# Surrogate-model predictions for real and hypothetical materials

K5MnCl8 (Cmmm) was studied in ML-r2SCAN+U+rVV10 (remark: without LO-TO splitting), where its highest zone-center phonon equals 294 cm-1. Within ML-r2SCAN+U, NpSO6 (I4/m) (remark: without LO-TO splitting) is found to have a highest zone-center phonon of 1129 cm-1. Hf9V5CuO27 (Pbam) was studied in ML-r2SCAN (remark: without LO-TO splitting), where its highest zone-center phonon equals 804 cm-1. RuGe2 (Pnnm) was studied in ML-r2SCAN (remark: without LO-TO splitting), where its highest zone-center phonon equals 300 cm-1. Within ML-r2SCAN, yttrium sulfide (R-3c) (remark: without LO-TO splitting) is found to have a highest zone-center phonon of 330 cm-1. Within ML-r2SCAN+rVV10, SrCe2Se4 (C2) (remark: without LO-TO splitting) is found to have a highest zone-center phonon of 185 cm-1. Within ML-r2SCAN+U+rVV10, Na5CrBr8 (Cmmm) (remark: without LO-TO splitting) is found to have a highest zone-center phonon of 254 cm-1. Within ML-HSEsol, Tl3TaTe2S2 (Cmm2) (remark: without LO-TO splitting) is found to have a highest zone-center phonon of 424 cm-1. NaSn(HPO4)F (P2_1/c) was studied in ML-r2SCAN (remark: without LO-TO splitting), where its highest zone-center phonon equals 3404 cm-1. Within ML-r2SCAN, ZrZnIn4S8 (F-43m) (remark: without LO-TO splitting) is found to have a highest zone-center phonon of 320 cm-1. Within ML-HSE06, stoiberite (Cu5V2O10) (remark: without LO-TO splitting) is found to have a highest zone-center phonon of 934 cm-1. Y2ZnN (P6_3/mmc) was studied in ML-r2SCAN (remark: without LO-TO splitting), where its highest zone-center phonon equals 438 cm-1. W3Sb2O12 (P-3m1) was studied in ML-r2SCAN (remark: without LO-TO splitting), where its highest zone-center phonon equals 1040 cm-1. Sr9Fe2Sn13Sb5 (R3) was studied in ML-r2SCAN (remark: without LO-TO splitting), where its highest zone-center phonon equals 189 cm-1. Within ML-r2SCAN, Y2B4O9 (P-1) (remark: without LO-TO splitting) is found to have a highest zone-center phonon of 1339 cm-1. Within ML-r2SCAN, Mg5AgGe (P4/mmm) (remark: without LO-TO splitting) is found to have a highest zone-center phonon of 280 cm-1. Ta2CuAgSb2O12 (Cm) was studied in ML-r2SCAN (remark: without LO-TO splitting), where its highest zone-center phonon equals 845 cm-1. Within ML-r2SCANh, CaGa2Te4 (Fddd) (remark: without LO-TO splitting) is found to have a highest zone-center phonon of 241 cm-1. strontium titanate (Amm2) was studied in ML-r2SCANh (remark: without LO-TO splitting), where its highest zone-center phonon equals 690 cm-1. Be2Si3O8 (P2_1/c) was studied in ML-r2SCAN0 (remark: without LO-TO splitting), where its highest zone-center phonon equals 1253 cm-1. ZrW5I2O13 (P2_1/m) was studied in ML-r2SCAN (remark: without LO-TO splitting), where its highest zone-center phonon equals 846 cm-1. Within ML-r2SCAN, AcScGeH2O6 (P1) (remark: without LO-TO splitting) is found to have a highest zone-center phonon of 3331 cm-1. La2ThHfO7 (C2) was studied in ML-r2SCAN+rVV10 (remark: without LO-TO splitting), where its highest zone-center phonon equals 673 cm-1. Within ML-r2SCAN, Cd3HgS4 (Pmn21) (remark: without LO-TO splitting) is found to have a highest zone-center phonon of 297 cm-1.